Estimated by a model fitted to DFT

According to surrogate r2SCAN+rVV10, a film of cubic ZnSe2(110) on tetragonal ZrO2(100) has a separation work of 0.66 J/m2.
According to surrogate r2SCAN+rVV10, Pbcn BiVO4(010) on R-3 ZnPtF6(01-12) has a separation work of 0.76 J/m2.
According to surrogate r2SCAN+rVV10, a film of tetragonal AgYTe2(101) on rhombohedral Sb2Te3(0001) has a separation work of 0.29 J/m2.
According to surrogate r2SCAN+rVV10, a film of tetragonal CoSn2(101) on cubic LiGa(110) has a separation work of 1.33 J/m2.
At the surrogate r2SCAN+rVV10 level, CuPd(110) deposited on RhSi(001) (remark: this method has passed no lab check, and failed one on pairs that react) shows an ideal work of separation (W_sep) of 3.16 J/m2.
At the surrogate r2SCAN+rVV10 level, Pm-3n Nb3Pt(110) on Fmmm Cs2P3(001) (remark: this method failed a lab check: work of separation) shows a separation work of 0.63 J/m2.
According to surrogate r2SCAN+rVV10, Pnma IrSi(101) on P42/mnm TaO2(100) has a separation work of 1.63 J/m2.
At the surrogate r2SCAN+rVV10 level, a film of monoclinic TaSe3(001) on orthorhombic YScO3(110) (remark: this method failed a lab check: work of separation) shows a separation work of 0.54 J/m2.
At the surrogate r2SCAN+rVV10 level, Ce(001) deposited on rock salt-type TaN(001) (remark: this method has passed no lab check, and failed one on pairs that react) shows an ideal work of separation (W_sep) of 2.19 J/m2.
At the surrogate r2SCAN+rVV10 level, a film of orthorhombic SrRuO3(010) on cubic FeNi3(100) shows a separation work of 3.49 J/m2.
At the surrogate r2SCAN+rVV10 level, a film of hexagonal Ti2AlN(0001) on cubic PrCd(100) shows a separation work of 2.7 J/m2.
According to surrogate r2SCAN+rVV10, a film of cubic LuMg(111) on cubic TiIr3(111) has a separation work of 4.01 J/m2.